Surrogate-model predictions

compound; functional; work of separation [J/m²]
P4/nmm TaMoN(001) covered by Pm3̄m Sc₃InN(110); estimated r²SCAN+rVV10; 1.8
Im3̄m W(100) covered by Cmcm TiSi₂(001); estimated r²SCAN+rVV10; 4.7
Pmmn RuB₂(110) covered by Fm3̄m Ag(100); estimated r²SCAN+rVV10; 2.5
Pmc2₁ AlInN₂(100) [wurtzite (11-20)] covered by I4₁/a BaWO₄(001); estimated r²SCAN+rVV10; 1.8